Estimates for ideal, clean interfaces

We ran ML-predicted r2SCAN+rVV10 on the β′-TaRu(101)/cubic LaNi2(110) interface and found that its ideal work of separation (W_sep) is 3.77 J/m2.

We ran ML-predicted r2SCAN+rVV10 on the β-Mo2N(001)/cubic VN(100) interface and found that its ideal work of separation (W_sep) is 3.68 J/m2.

When the cubic NbO(100)/L12 ScRh3(100) interface is calculated with ML-predicted r2SCAN+rVV10, the ideal work of separation (W_sep) is 5.1 J/m2.

We ran ML-predicted r2SCAN+rVV10 on the cubic LaH2(111)/orthorhombic Ru5Si3(010) interface and found that its ideal work of separation (W_sep) is 2.6 J/m2.